{"compound": "IrSeZr", "space_group": "P2₁3", "method": "ML-PBEsol", "crystallographic density Dx [g cm⁻³]": 11}
{"compound": "(H3O)Pd(AsF6)2F", "space_group": "Pnma", "method": "ML-r2SCAN+U+rVV10 shifted to the HSE06 gap", "c-axis refractive index at 589 nm": 1.5}
{"compound": "RuZr₃", "space_group": "I-42m", "method": "ML-r2SCAN", "density of states at the Fermi level [per eV per atom]": 1.1}
{"compound": "C₁₂H₁₃Br₃F₄O", "space_group": "P-1", "method": "ML-r2SCAN + SOC", "SOC-induced conduction-band spin splitting [meV]": 0}